Rough figures, taken from calculations and perturbed at random

approximate r2SCAN predicts that interstitial B atoms in charge state +1 in SiC (3C) (remark: The lowest form's or the saddle's largest moves, in the smaller cell and then in HSE06, add up to over 0.8 Å, so HSE06's value is less sure) has a migration enthalpy (in all three dimensions) of 1.17 eV.